| crystal | theory | work of separation without relaxation [J/m^2] |
|---|---|---|
| ML α-In2Se3 (octahedral In down) supported on Al(110) | ML-r²SCAN+rVV10 | 1.70 |
| ML GeSe supported on Pd(100) | ML-r²SCAN+rVV10 | 2.93 |
| ML PtS2 supported on NbS2 | ML-r²SCAN+rVV10 | 0.29 |
| ML PdSe2 supported on Pd(110) | ML-r²SCAN+rVV10 | 1.90 |